Machine-learning estimates, not calculations

With ML-HSE, we obtain for Sn(Hf)-N(i) in monoclinic hafnium dioxide (P21/c) an E_bind for (Sn(Hf)–N(i)) (q = -3) from Sn(Hf) (q = 0) + N(i) (q = -3) (energy released on pairing) of 0.41 eV.